Surrogate-model predictions

Crystal	Symmetry	Case	Functional	Result
SiC	-	vacancy-mediated Y_C (V_C partner) with charge -1, 4H	estimated HSE06	rate-limiting migration barrier 4.62 eV
CdTe	F-43m	+4 state of interstitially diffusing Ru, zinc-blende	ML-r2SCAN	migration energy 1.29 eV
SiGe	F-43m	interstitial Ta diffusion, ordered zinc-blende, charge +4	ML-r2SCAN	migration barrier 1.97 eV
orthorhombic Si2N2O	-	Se_N bound to a nearest-neighbour N vacancy with charge +2	estimated HSE06	migration enthalpy 4.78 eV
zinc-blende InP	-	interstitial Al atoms in the +1 charge state	estimated r2SCAN	hopping barrier for long-range diffusion 1.25 eV
TaC	Fm-3m	magnesium hopping via vacancies, rock-salt, on C's site, paired with a vacancy of C	estimated r2SCAN	migration barrier 4.11 eV
α-Al2O3	-	interstitially diffusing Cr, q = +2	estimated HSE06	migration barrier 3.72 eV
tetragonal ZrO2	-	Ga_Zr–V_Zr complex [-5]	surrogate HSE06	hopping barrier for long-range diffusion 2.64 eV
Si3N4	-	vacancy-mediated C_N (V_N partner) with charge -2, β-phase	ML-estimated r2SCAN	kinetic barrier to long-range diffusion 4.74 eV
In2O3	Ia-3	Na hopping via vacancies, bixbyite, on In's site, paired with a vacancy of In, charge -5	estimated r2SCAN	migration barrier 1.93 eV
Cu2O	Pn-3m	Co(i), q = +2, cuprite	estimated HSE06	diffusion barrier 0.6 eV
LiTaO3	R3c	interstitially diffusing Hf [+2], rhombohedral	estimated HSE06	migration enthalpy 2.03 eV
C	Fd-3m	vacancy-mediated O_C (V_C partner) with charge 0, diamond-cubic	surrogate r2SCAN	hopping barrier for long-range diffusion 6.07 eV
HfZrO4	-	S(i) in charge state 0, ordered ferroelectric	ML-HSE06	energy barrier for diffusion (excluding formation) 0.91 eV
BN	-	Cl(N) diffusing via V(N) [+3], hexagonal	ML-predicted r2SCAN	migration barrier 5.23 eV
La2O3	-	interstitial Co atoms carrying total charge +3, hexagonal	estimated r2SCAN	rate-limiting migration barrier 1.43 eV